Task: estimate the ML-r2SCAN result for a TiZr gate electrode on a-Al2O3, interfacial oxygen 2 nm⁻² (remark: a learned potential made the glass).
Answer: work of separation W_sep without relaxation 3.51 J/m²